In place of calculations or measurements, all entries below give a machine-learned model's estimate of what the named method would yield. Some random noise has been added.

The work of separation (relaxed separated slabs minus the joined interface, per unit area, with the impurity on its preferred side) for an interface holding 6.4 C atoms per square nanometre between K(110) and TiSi(001) (FeB structure) (remark: not checked against measurements), according to estimated r2SCAN, is about 0.97 J/m².
In the estimated HSE06 description of an interstitial Cl atom next to Si on the Be sublattice in BeO (P63mc), the binding energy (neutral pair relative to its separate neutral parts, positive if bound) is about 5.09 eV.
Density functional theory with estimated r2SCAN puts the relaxed separation energy per unit area for an overlayer of Ir(111) on La2O3(0001) (A-type sesquioxide structure) with 5.6e14 Al atoms per square centimetre at the buried interface (remark: not checked against measurements) at 1.7 J/m².
The table lists the estimated r2SCAN interface segregation energy (referenced to the dopant inside the semiconductor, negative if the best interface site attracts it) for the P_Ge substitutional defect at the plane of contact between W (bcc) and Ge(111) (remark: an idealized interface) as about -1.08 eV.
With estimated r2SCAN, the segregation energy (best interface site versus semiconductor bulk, negative values favour pile-up) for one Mn atom in an interstitial position at the interface of Mo3Ge on Si(110) (remark: an idealized interface) is about -2.5 eV.
